| formula | theory | shortest distance across [Å] |
|---|---|---|
| ZnSiO3(110) (C2/c)/Ba2PCl(10-14) (R-3m) | ML-r2SCAN+rVV10 | 2.24 |
| YAg(100) (Pm-3m)/Zn3Mo2O9(001) (P21/m) | ML-r2SCAN+rVV10 | 2.18 |